{"compound": "amorphous Ba₂₈Ge₂₀Se₅₂", "method": "ML-r2SCAN+rVV10", "remark": "a learned potential made the glass", "dens. [g/cm³]": 4.9}